# Machine-learning estimates for known or invented materials

tetragonal Cu2HgGeS4(001)/orthorhombic Rb2P3(011) | ML-r²SCAN+rVV10 with HSE06 band edges | hole barrier from Cu2HgGeS4 into Rb2P3: -0.82 eV
amorphous Al64Hf32Ca4 oxide | ML-r2SCAN (remark: a learned potential made the glass) | static relative permittivity: 12.1
B2In3Sb5 (space group I-42m), Fe atom occupying a Sb lattice site | ML-r²SCAN+rVV10 with HSE06 band edges (remark: further charges may be stable) | transition level ε(-1/0) measured from the VBM: 0.12 eV
face-centered cubic zinc metal, dilute Ir solute | ML-r2SCAN | solution energy relative to the elemental solute: -0.64 eV
In(101) on top of NaF(001) (rock salt type) | ML-r²SCAN+rVV10 with HSE06 band edges | Schottky barrier to the conduction band: 3.41 eV
C7H5CuN3O2 (space group Pnma) | ML-r²SCAN+rVV10 | effective mass of holes: 8.9 m_e
TiPdGe/Ge(001) metal-semiconductor junction | ML-r2SCAN | interfacial energy σ: 0.97 J m-2
γ-Bi2MoO6(100) on a β-Ta2N(10-10) substrate | ML-r²SCAN+rVV10 (remark: this method failed a lab check) | work of separation: 3.29 J m-2
C9H27Ge4 (space group R-3), (0001) surface | ML-r2SCAN | surface energy σ: 0.03 J m-2
K2O6Pt2Zn (space group C2/m), Na atom occupying a Zn lattice site | ML-r²SCAN with HSE06 band edges (remark: further charges may be stable) | transition level ε(-1/0) measured from the VBM: 0.80 eV
Na2AgSn2 (space group I41/amd) | ML-PBEsol+SOC | room-temperature resistivity: 30.6 μΩ-cm
CaCu2O3(010) surface (space group Pmmn) | ML-r2SCAN | ionization energy: 4.57 eV
Pt5Sb5V4 (space group I-4) | ML-r2SCAN | formation energy per atom: -0.50 eV per atom
c-BN(110) contacted by hcp Tl(10-11) | ML-r²SCAN+rVV10 with HSE06 band edges (remark: this method failed a lab check) | Schottky barrier to the conduction band: 1.77 eV
BaHf0.5Sn0.5O3/PbHfO3 heterostructure grown on LaScO3(001) | an ML model of a dielectric-dependent hybrid+SOC (remark: this method failed a lab check) | electron barrier from BaHf0.5Sn0.5O3 into PbHfO3: -2.03 eV
BiO2Tm2(101) surface (space group I4/mmm) | ML-r2SCAN | surface energy σ: 0.90 J m-2